Machine-learning estimates, not calculations

* monoclinic hafnia in P21/c, vacant Hf site complexed with vanadium in an interstitial position: ML-predicted HSE (remark: shallow levels aren't counted) transition level above valence band (+3/+2) 0.5 eV
* anatase TiO2, F_O-Cl_i complex: ML-HSE06 (remark: shallow levels aren't counted) E(+1/0) − E_VBM 3.08 eV
* 4H-SiC, interstitial Si immediately neighbouring the Cu_i defect: surrogate HSE06 (remark: shallow levels aren't counted) +1/0 level, VBM-referenced 2.42 eV
* wurtzite AlN in P63mc, W substituting for Al next to a Cr_i interstitial: ML-estimated HSE06 (remark: shallow levels aren't counted) transition level above valence band (+1/0) 3.79 eV
* HfZrO4 in Pc, Se at a site normally held by O and Sb on the Zr sublattice side by side, an ordered alloy: surrogate HSE06 (remark: shallow levels aren't counted) transition level above valence band (-2/-3) 5.41 eV
* antiferrodistortive SrTiO3, complex of a Be atom at an interstitial site and a F_i interstitial: ML-predicted HSE06 (remark: shallow levels aren't counted) ε(+2/+1) above the valence band maximum 0.62 eV
* wurtzite ZnO in P63mc, Nb-on-Zn substitution and P substituting for Zn side by side: estimated HSE06 (remark: shallow levels aren't counted) transition level for +3/+2 relative to the VBM 1.59 eV
* zinc-blende SiGe in F-43m, single F atom replacing Si immediately neighbouring the Se-on-Si substitution, an ordered alloy: estimated HSE06 (remark: shallow levels aren't counted) ε(+3/+2) − E_V 0.02 eV
* zinc-blende GaP, Ag at a site normally held by Ga and the Si-on-Ga substitution on neighbouring sites: ML-HSE06 (remark: shallow levels aren't counted) transition level above valence band (+1/0) 0.04 eV
* bixbyite Sc2O3, Cu_i defect in the first coordination shell of a single N atom replacing O: ML-predicted HSE06 (remark: shallow levels aren't counted) thermodynamic +6/+4 level above the valence band 0.81 eV
* β-Si3N4 in P63/m, Ga_Si-In_Si pair: ML-estimated HSE06 (remark: shallow levels aren't counted) -1/-2 charge-state transition energy above the VBM 1.43 eV
* wurtzite GaN, C_i-Li_i pair: estimated HSE06 (remark: shallow levels aren't counted) transition level above valence band (0/-1) 3.12 eV
* crystalline InGaZnO4, with Ga and Zn ordered in rows, Zn vacancy beside Nb substituting for Ga: estimated HSE06 (remark: shallow levels aren't counted) +2/+1 charge-state transition energy above the VBM 0.45 eV
* θ-Al2O3, Ba occupying one Al site next to a single Sr atom replacing Al: surrogate HSE06 (remark: shallow levels aren't counted) transition level above valence band (+1/0) 0.97 eV
* quartz (SiO2) in P3221, substitutional Sn on the Si site immediately neighbouring substitutional Ag on the Si site: ML-predicted HSE06 (remark: shallow levels aren't counted) -1/-2 charge-state transition energy above the VBM 3.42 eV
* zinc-blende InP, extra, interstitial Cr atom beside substitutional Zn on the In sublattice: ML-estimated HSE06 (remark: shallow levels aren't counted) ε(+1/0) referenced to the valence band edge 0.82 eV
* tetragonal SnO, W on Sn's site next to interstitial C: ML-HSE06 (remark: shallow levels aren't counted) transition level above valence band (+2/+1) 0.38 eV
* 2H-WSe2, nearest-neighbour pair of a single Si atom replacing W and Hf on the W sublattice: estimated HSE06 (remark: shallow levels aren't counted) -1/-2 thermodynamic level (from VBM) 0.62 eV
* Si2N2O in Cmc21, In-on-Si substitution in the first coordination shell of a single K atom replacing Si: ML-estimated HSE06 (remark: shallow levels aren't counted) +2/+1 ionization level above the VBM 0.06 eV
* diamond, F_C-K_i complex: ML-estimated HSE06 (remark: shallow levels aren't counted) location of ε(+3/+2) above the valence band edge 0.27 eV
* wurtzite BeO in P63mc, In occupying one Be site with the N_i defect as its nearest neighbour: ML-HSE06 (remark: shallow levels aren't counted) +3/+2 ionization level above the VBM 0.47 eV
* fluorite CeO2, Mg substituting for Ce next to Y in place of one Ce atom: ML-predicted HSE06 (remark: shallow levels aren't counted) thermodynamic charge transition level (-1/-3) from the valence band 1.37 eV
* zinc-blende BN, first-neighbour pair formed by the Al-on-B substitution and Fe occupying one B site: estimated HSE06 (remark: shallow levels aren't counted) 0/-1 level relative to the VBM 3.9 eV
* zinc-blende GaAs, vacancy of As next to interstitial Mn: estimated HSE06 (remark: shallow levels aren't counted) 0/-1 charge-state transition energy above the VBM 1.16 eV
* monoclinic ZrO2 in P21/c, In_Zr substitution beside gallium in place of one zirconium atom: ML-predicted HSE06 (remark: shallow levels aren't counted) location of ε(+1/0) above the valence band edge 0.42 eV
* hafnon (HfSiO4), nearest-neighbor pair of a K atom occupying a Hf site and a Ge_Hf substitution: ML-predicted HSE06 (remark: shallow levels aren't counted) -2/-3 ionization level above the VBM 2.1 eV
* diamond cubic Si in Fd-3m, nearest-neighbor pair of tungsten substituting for silicon and a Pt_Si substitution: ML-estimated HSE06 (remark: shallow levels aren't counted) transition level above valence band (+1/0) 0.61 eV
* β-Ga2O3, Mo on Ga's site next to Sn on Ga's site: surrogate HSE06 (remark: shallow levels aren't counted) thermodynamic charge transition level (+4/+3) from the valence band 1.01 eV
* 2H-WS2 in P63/mmc, Be on W's site next to Nb on W's site: surrogate HSE06 (remark: shallow levels aren't counted) (-1/-2) level measured from the valence band maximum 0.81 eV
* rhombohedral LaAlO3 in R-3c, extra, interstitial nitrogen atom beside a manganese atom at an interstitial site: ML-predicted HSE06 (remark: shallow levels aren't counted) +1/0 ionization level above the VBM 3.08 eV